Machine-learning estimates, not calculations

Within surrogate r2SCAN+rVV10, a Hf3Ge2(100)/Y4C5(110) junction is found to have a work of separation W_sep of 3.29 J m-2. an ErSb(100)/fcc Co(111) junction was studied in surrogate r2SCAN+rVV10, where its work of separation W_sep equals 2.38 J m-2. P63/mmc Ta2GaC(0001) on Fm-3m Ba2MgWO6(111) was studied in surrogate r2SCAN+rVV10 (remark: this method failed a lab check: work of separation), where its work of separation W_sep equals 1.49 J m-2. Within surrogate r2SCAN+rVV10, Fm-3m NbC(100) on Fm-3m CaSe(100) (remark: this method failed a lab check: work of separation) is found to have a work of separation W_sep of 0.56 J m-2. Within surrogate r2SCAN+rVV10, a NiTe2(0001)/Zr5Ge3(10-10) junction is found to have a work of separation W_sep of 2.42 J m-2. Within surrogate r2SCAN+rVV10, Im-3m W(110) on Pm-3m SrMnO3(110) (remark: this method failed a lab check: work of separation) is found to have a work of separation W_sep of 3.02 J m-2. Within surrogate r2SCAN+rVV10, CuZn(110) on N-ended Ti3AlN(001) (antiperovskite structure) (remark: this method has passed no lab check, and failed one on pairs that react) is found to have a work of separation W_sep of 2.38 J m-2. Within surrogate r2SCAN+rVV10, a K2HgO2(001)/hexagonal MoS2(0001) junction is found to have a work of separation W_sep of 0.29 J m-2.